Surrogate-model predictions

SrBi<sub>2</sub>O<sub>4</sub>(100)/Ba<sub>2</sub>CaWO<sub>6</sub>(110) interface by ML-r2SCAN+rVV10 → interface separation energy 0.5 J m⁻²
TaO<sub>2</sub>(100)/CuGaO<sub>2</sub>(11-20) interface by ML-r2SCAN+rVV10 (remark: this method failed a lab check: work of separation) → interface separation energy 1.77 J m⁻²
YZn(110)/WC(10-10) interface by ML-r2SCAN+rVV10 → interface separation energy 3.5 J m⁻²